Estimates, from a fitted model

For each compound: ML-estimated fundamental gap [eV]; ML-estimated bulk modulus B [gigapascals]; ML-estimated thermal conductivity λ [W/mK]
Nb3TlSe2O12 = 3.21 56 1.43
Hg<sub>0.08</sub>Cd<sub>0.92</sub>Te = 1.18 40.6 1.86
AgCd<sub>2</sub>AlSe<sub>4</sub> = 1.86 53 0.97
Li5.6Cu1.4P3S11 = 2.47 39.7 1.66
TlAg<sub>5</sub>(PS<sub>4</sub>)<sub>2</sub> = 2.30 41.1 0.231
CsSc(SO<sub>3</sub>)<sub>2</sub> = 5.46 31.5 1.80
Yb<sub>4</sub>Ti(SeO)<sub>4</sub> = 0.88 92 1.36
PRhS<sub>2</sub> = 1.92 101 12.2
Cr<sub>0.1</sub>Hg<sub>0.9</sub>TeI = 1.46 19.0 0.400
Ru<sub>0.01</sub>Fe<sub>0.99</sub>Si<sub>4</sub>P<sub>4</sub> = 1.25 112 9.3
RbLu(MoO<sub>4</sub>)<sub>2</sub> = 3.87 39.2 2.35
Pb<sub>0.4</sub>Ca<sub>0.15</sub>Sr<sub>0.15</sub>Fe<sub>0.3</sub>MoO<sub>4</sub> = 1.94 68 1.46
Cs<sub>2</sub>NbAgTe<sub>4</sub> = 1.44 13.7 0.61
Rb<sub>2</sub>Sn<sub>1.5</sub>Pb<sub>0.5</sub>ClBr<sub>5</sub> = 2.14 15.7 0.319
NdBaTeO = 1.45 54 5.0
KLiBr2 [Cmcm] = 6.96 17.5 1.34